None of the values below was calculated or measured; each is a machine-learned estimate of what the named method would yield. Some random noise has been added.

Surrogate DFT-r2SCAN relaxed work of separation (cost per unit area of detaching the film, with the impurity on the more favourable face) for Ni(111) in contact with KTaO3(110) across an interface containing 1.3e15 B atoms per square centimetre (remark: not checked against measurements): about 1.2 J/m^2.
The interfacial work of separation (both surfaces relaxed, impurity retained by the one that binds it more strongly) obtained with surrogate r2SCAN+rVV10 for TiN(001) on Al-terminated V2AlC(0001) with 10.4 B atoms per square nanometre where the two meet (remark: this method has passed no lab check, and failed one on pairs that react) is 2.21 J/m^2.
Note on Cu3Au(111) deposited over a sheet density of 6.7e14 Cl atoms per cm² on CaF2(111) (remark: this method failed a lab check: a work of adhesion's change between two substrates): relaxed separation work (lower of the values for leaving the impurity on the film or on the substrate) with surrogate r2SCAN+rVV10 is 0.36 J/m^2.
Applied to Ti(0001) deposited over 9.0e14 F atoms per square centimetre on CaF2(111) (remark: not checked against measurements), surrogate DFT-r2SCAN gives the relaxed work of separation as 0.9 J/m^2.
Surrogate DFT-r2SCAN puts the relaxed separation work for the Mo(110)/TaN-terminated Ta2N(11-21) interface with B at a coverage of 2/3 ML (remark: not checked against measurements) at 4.73 J/m^2.
Based on surrogate DFT-r2SCAN, the relaxed adhesion energy (work per area to split the interface, minimized over which surface keeps the impurity) for the Nb(110)/NaCl(110) boundary decorated with 13.7 atoms of F per square nanometre (remark: not checked against measurements) is estimated at 0.2 J/m^2.
The short answer is that the surrogate DFT-r2SCAN relaxed work of separation (cost per unit area of detaching the film, with the impurity on the more favourable face) for the Au(001)/PtCoO2(01-12) junction incorporating Ti impurities at 4.6e14 cm⁻² (remark: not checked against measurements) is 2.48 J/m^2.
